ML-DFT-r2SCAN gives LuB2 on AlGaN2(000-1) an interfacial energy per unit area (γ_int) of -0.1 J m⁻². ML-DFT-r2SCAN gives the VRh₃/CdS(10-10) interface an interfacial energy per unit area (γ_int) of 0.9 J m⁻². ML-DFT-r2SCAN gives the W₂B/InGaP₂(110) interface an interfacial energy per unit area (γ_int) of 1.7 J m⁻². ML-DFT-r2SCAN predicts that the YRh₂/CdS(10-10) interface has an interfacial energy per unit area (γ_int) of -0.4 J m⁻².